Machine-learning estimates, not calculations

According to ML-HSE06, interstitial H next to interstitial O in cubic BAs [F-43m] has a complex binding energy for H(i)^{+} + O(i)^{0} ⇌ (H(i)-O(i))^{+} (positive if bound) of 0.74 eV. According to estimated HSE06, a nearest-neighbor Sr(Ga)–Mg(Ga) pair in monoclinic Ga2O3 (remark: shallow levels aren't counted) has a (2-/-) thermodynamic transition level above the valence band edge of 1.54 eV. According to surrogate r2SCAN, Ni migration by the vacancy mechanism in ZrO2 [P42/nmc] (tetragonal, on Zr's site, paired with a vacancy of Zr, charge +2) has a migration barrier of 3.36 eV. At the ML-predicted HSE06 level, a nearest-neighbor Nb(Ga)–Ge(Ga) pair in GaN (remark: shallow levels aren't counted) shows a (2+/3+) thermodynamic transition level below the conduction band edge of 1.59 eV.